Task: estimate the ML-r2SCAN+U result for MnGeF4 (Pmn2_1) (at 300 K).
Answer: tunnelling percent of conductivity 31.0

Q: What does ML-r²SCAN give for TlPbTiTaS6 (P2_1/m) (at 300 K)?
A: The tunnelling percent of conductivity is 26.2.

Task: estimate the ML-r²SCAN result for CdAs2 (cadmium diarsenide) (I4_122) (at 300 K).
Answer: tunnelling percent of conductivity 2.3

Task: estimate the ML-r²SCAN result for Ac3ScO6 (Cmc2_1) (at 300 K).
Answer: tunnelling percent of conductivity 11.3

Q: What does ML-r²SCAN give for BaTa2O6 (barium metatantalate) (C2/m) (at 300 K)?
A: The tunnelling percent of conductivity is 5.9.

Q: What does ML-r²SCAN give for BiGe2YO6 (R3) (at 300 K)?
A: The tunnelling percent of conductivity is 11.2.

Q: What does ML-r2SCAN+U give for FeNbO2F4 (Cmmm) (at 300 K)?
A: The tunnelling percent of conductivity is 11.3.

Task: estimate the ML-r²SCAN result for Mg4RuO6 (R-3c) (at 300 K).
Answer: tunnelling percent of conductivity 10.2

Q: What does ML-r²SCAN give for Sr2ZnSnO5 (C2221) (at 300 K)?
A: The tunnelling percent of conductivity is 21.7.

Q: What does ML-r²SCAN give for Er2Be2ZrO7 (P-421m) (at 300 K)?
A: The tunnelling percent of conductivity is 17.4.

Task: estimate the ML-r2SCAN+rVV10 result for Rb2PoSe2 (Immm) (at 300 K).
Answer: tunnelling percent of conductivity 8.0

Q: What does ML-r²SCAN give for Ba2YBiO6 (Fm-3m) (at 300 K)?
A: The tunnelling percent of conductivity is 17.0.